At the ML-r²SCAN level, the ordered Ni3Cd0.5Zn0.5B2(31-1) surface (C2/m, no. 12) shows a work function of 4.84 eV.
According to ML-r²SCAN+rVV10, C12H16Cs2P12O16Zn (C2/m) has an electron effective mass m* of 2.00 m_0.
According to ML-r²SCAN+rVV10 with HSE06 band edges, the NbP(001)/Li3N(10-10) contact (remark: this method failed a lab check) has an electron injection barrier of 0.01 eV.
At the ML-r²SCAN level, BaAgNbS4 (P21/m, no. 11) shows an electronic part of the relative permittivity at the r²SCAN level of 5.57.
According to ML-r²SCAN, the K3Sc2NpS6(131) surface (C2/m, no. 12) has a surface energy σ of 0.41 J/m2.
According to ML-r²SCAN, MoCr on amorphous HfO2 (remark: a learned potential made the glass; this method failed a lab check) has an effective work function (EWF) of 3.87 eV.
According to ML-r²SCAN+rVV10 with HSE06 band edges, the Al(100)/cubic C(100) contact, coincidence cell 4 (remark: this method failed a lab check) has an electron injection barrier of 4.35 eV.
According to ML-HSE06, BaF2 (barium difluoride) (Pnma, no. 62) has a high-frequency dielectric constant of 2.39.
According to ML-r²SCAN with HSE06 band edges, YH2 in contact with β-Ga2O3(010) (remark: this method failed a lab check) has an electron injection barrier of 0.08 eV.
According to ML-r²SCAN+rVV10, KBr(110) (rock salt structure) covered by CuPd(110) (remark: this method failed a lab check) has a work of separation (WoS) of 0.61 J/m2.
At the ML-r²SCAN level, a dilute Fe solute in Ta (Pm-3n) shows an enthalpy of solution from the pure element of 0.20 eV.
According to ML-r²SCAN, non-crystalline yttrium silicon oxide (Si/(Y+Si) = 0.47) (remark: a learned potential made the glass) has an E_form of -3.40 eV atom⁻¹.
According to ML-r²SCAN+rVV10 with HSE06 band edges, the WN(0001)/MgTa2O6(101) contact, coincidence cell 2 (remark: this method failed a lab check) has an electron injection barrier of 0.78 eV.
At the ML-r²SCAN level, the YCo2B2(001) surface (I4/mmm, no. 139) shows a work function of 2.22 eV.
At the ML-r²SCAN+rVV10 level, the Ag3Ge5As6(110) surface (I-4, no. 82) shows an ionization energy of 5.05 eV.
At the ML-r²SCAN level, Ca2VCrO6 (P21/c, no. 14) shows a bulk modulus B0 of 191 GPa.
According to ML-r²SCAN, a neutral oxygen monovacancy (V_O) in NaMoO3 (P21/c, no. 14) (at the O-rich extreme) has a defect formation enthalpy ΔHf of 4.65 eV.
According to ML-r²SCAN, the Y2HfPd9(113) surface (P4/mmm, no. 123) has a work function of 4.15 eV.
At the ML-r²SCAN level, Sr2Zn36CuO39 (P3m1, no. 156) shows an average linear thermal expansivity at T = 300 K of 4.8 ppm/°C.
According to ML-r²SCAN, crystalline Nb3TaN4 on amorphous Al2O3 with 7 O/nm² between them (remark: a learned potential made the glass) has an unrelaxed W_sep of 3.51 J/m2.
According to ML-r²SCAN, non-crystalline Sb–Se (13 at.% Sb and 87 at.% Se) (remark: a learned potential made the glass) has a zero-frequency dielectric constant of 12.6.
At the ML-r²SCAN level, Be3Hf on a-Al2O3 (remark: a learned potential made the glass; this method failed a lab check) shows an effective work function (EWF) of 3.72 eV.
At the ML-r²SCAN+rVV10 level, bilayer NbNi2Te3 (remark: this method failed a lab check) shows an interlayer separation energy of 0.357 J/m2.
At the ML-r²SCAN+rVV10 with HSE06 band edges level, a MgPSe3(0001)/LaCuO2(11-20) stack shows a valence band discontinuity ΔEv (positive if higher in MgPSe3) of -1.50 eV.